Machine-learning estimates for known or invented materials (not calculations)

When Zr and Hf on each other's sites in Hf12Zr4Nb8N15 (space group Pm) (charge: 0) is calculated with ML-r²SCAN, the energy cost of swapping two nearby atoms is -0.19 eV.

When the K–Rb exchange defect in Rb3KGa4O8 (space group P2_12_12_1, no. 19) (charge: 0) is calculated with ML-r²SCAN, the energy cost of swapping two nearby atoms is 0.41 eV.

When Zn and Sr on each other's sites in SrZn2P2 (space group I4/mmm) (charge: 0) is calculated with ML-r²SCAN, the energy cost of swapping two nearby atoms is 3.52 eV.

We ran ML-r²SCAN on Mg and Rh on each other's sites in Mg3Rh2F12 (space group P-421m) (charge: 0) and found that its energy cost of swapping two nearby atoms is 0.89 eV.

We ran ML-r²SCAN on In and Y on each other's sites in Y3In3Al2 (space group Cmcm) (charge: 0) and found that its energy cost of swapping two nearby atoms is 2.01 eV.

We ran ML-r²SCAN on Pt and Al on each other's sites in Pt6Al5 (space group P21/m) (charge: 0) and found that its energy cost of swapping two nearby atoms is 1.94 eV.

When the Si_Zr–Zr_Si double antisite in hexagonal Zr<sub>5</sub>Si<sub>3</sub> (space group P6<sub>3</sub>/mcm) (charge: 0) is calculated with ML-r²SCAN, the energy cost of swapping two nearby atoms is 5.01 eV.

When the Sm_Mo–Mo_Sm double antisite in rhombohedral Sm<sub>6</sub>MoO<sub>12</sub> (space group R-3) (charge: 0) is calculated with ML-r²SCAN, the energy cost of swapping two nearby atoms is 1.53 eV.

When H and Te on each other's sites in C10H6Te2 (space group P-1) (charge: 0) is calculated with ML-r²SCAN, the energy cost of swapping two nearby atoms is 1.90 eV.

When the Mg_Fe–Fe_Mg double antisite in hexagonal Fe<sub>3</sub>Mg<sub>2</sub>Ge (space group P6<sub>3</sub>/mmc) (charge: 0) is calculated with ML-r²SCAN, the energy cost of swapping two nearby atoms is 1.16 eV.

When the Al_Sc–Sc_Al double antisite in monoclinic La<sub>2</sub>Sc<sub>2</sub>Al (space group C2/c) (charge: 0) is calculated with ML-r²SCAN, the energy cost of swapping two nearby atoms is 0.69 eV.

When the Ba_Ge–Ge_Ba double antisite in orthorhombic Ba<sub>2</sub>SrGe<sub>2</sub> (space group Pnma) (charge: 0) is calculated with ML-r²SCAN, the energy cost of swapping two nearby atoms is 2.97 eV.

We ran ML-r2SCAN+rVV10 on Al and In on each other's sites in InAlSb2 (space group I-42d) (charge: 0) and found that its energy cost of swapping two nearby atoms is 0.07 eV.

When the Ga_Co–Co_Ga double antisite in tetragonal SrCo<sub>2</sub>Ga<sub>2</sub> (space group I4/mmm) (charge: 0) is calculated with ML-r²SCAN, the energy cost of swapping two nearby atoms is 1.33 eV.

When the Sr_Re–Re_Sr double antisite in cubic Sr<sub>2</sub>HoReO<sub>6</sub> (space group Fm-3m) (charge: 0) is calculated with ML-r²SCAN, the energy cost of swapping two nearby atoms is 5.30 eV.

When K and Ni on each other's sites in KY2NiO4 (space group C2/m) (charge: 0) is calculated with ML-r2SCAN+U, the energy cost of swapping two nearby atoms is 2.48 eV.

When the Au_Ru–Ru_Au double antisite in cubic Ru<sub>3</sub>Au (space group Pm-3m) (charge: 0) is calculated with ML-r²SCAN, the energy cost of swapping two nearby atoms is 0.07 eV.

When the As_Mg–Mg_As double antisite in cubic MgAs<sub>3</sub> (space group Pm-3m) (charge: 0) is calculated with ML-r²SCAN, the energy cost of swapping two nearby atoms is 0.93 eV.

We ran ML-r²SCAN on the Sc_Ga–Ga_Sc double antisite in hexagonal Sc<sub>3</sub>RuPd<sub>2</sub>Ga<sub>3</sub> (space group P-62m) (charge: 0) and found that its energy cost of swapping two nearby atoms is 1.28 eV.

We ran ML-r2SCAN+rVV10 on the Sc_Se–Se_Sc double antisite in trigonal Sc<sub>4</sub>AsSe<sub>3</sub> (space group P-3m1) (charge: 0) and found that its energy cost of swapping two nearby atoms is 6.78 eV.

When Rh and Te on each other's sites in RhTe2 (space group R3m) (charge: 0) is calculated with ML-r2SCAN+rVV10, the energy cost of swapping two nearby atoms is 2.90 eV.

We ran ML-r²SCAN on C and H on each other's sites in C15H15BrO3 (space group P21) (charge: 0) and found that its energy cost of swapping two nearby atoms is 1.15 eV.

We ran ML-r²SCAN on the Ag_Ga–Ga_Ag double antisite in rhombohedral AgGaO<sub>2</sub> (space group R-3m) (charge: 0) and found that its energy cost of swapping two nearby atoms is 5.61 eV.

We ran ML-r²SCAN on the Au_Sn–Sn_Au double antisite in tetragonal LaAuSn<sub>3</sub> (space group I4mm) (charge: 0) and found that its energy cost of swapping two nearby atoms is 0.43 eV.